About these data: all values are estimated by a machine-learned model of the named method and are neither calculated nor measured. Some random noise has been added.

Using surrogate r²SCAN+rVV10, we find that the relaxed work of separation for the In (101)/BaF2 (111) stack with H at 0.57 monolayer coverage between the layers (remark: this method failed a lab check: a work of adhesion's change between two substrates) is 0.3 J/m².
What does surrogate r2SCAN meta-GGA give for the relaxed adhesion energy (work per area to split the interface, minimized over which surface keeps the impurity) of the Ag (001)/tetragonal zirconia-structured ZrO2 (101) interface with 0.53 ML of S (remark: not checked against measurements)? about 0.2 J/m².
The predicted relaxed adhesion energy (work per area to split the interface, minimized over which surface keeps the impurity) for Ni (111) on Hf-terminated SrHfO3 (101) with Si impurities at 1.4e15 cm⁻² trapped beneath the film (remark: not checked against measurements), using surrogate r2SCAN meta-GGA, is about 0.87 J/m².
Note that the surrogate r²SCAN+rVV10 relaxed work of adhesion for an interface holding Cr at an areal density of 6.1 nm^-2 between Ag (111) and OsO2 (101) (remark: this method has passed no lab check, and failed one on pairs that react) is 1.9 J/m².
For Ni (111) on corundum-structured Ga2O3 (0001) with Si at a dose of 1.2e15 cm^-2 between them (remark: not checked against measurements), the interfacial work of separation expected from surrogate r2SCAN meta-GGA is about 1.12 J/m².
We consider the Ni (111)/rock salt-structured TaN (001) interface with 11.4 atoms/nm² of B (remark: not checked against measurements), for which the surrogate r2SCAN meta-GGA work of separation (relaxed, with the impurity staying on whichever surface gives the lower energy) is about 2.9 J/m².
At the surrogate r2SCAN meta-GGA level, the relaxed work of separation (cost per unit area of detaching the film, with the impurity on the more favourable face) for a layer of Ca (001) on a substrate of Hf-terminated HfB2 (0001) with O impurities at 1.4e15 cm⁻² sandwiched between them (remark: not checked against measurements) is about 2.3 J/m².
The surrogate r2SCAN meta-GGA prediction for the work of separation (relaxed, with the impurity staying on whichever surface gives the lower energy) of the Cu3Au (111)/IrO2 (110) interface with 6.7e14 atoms/cm² of Cl (remark: not checked against measurements) is 0.40 J/m².
